Surrogate-model predictions

Compound & System & Method & Result \\
\hline
InP & Cl in interstitial configuration in charge state +3, zinc-blende & ML-estimated HSE06 & energy barrier for diffusion (excluding formation) 1.65 eV \\
Ge & vacancy-assisted O on Ge sites (with V_Ge) with charge -1, diamond-cubic & ML-r2SCAN & migration barrier 1.26 eV \\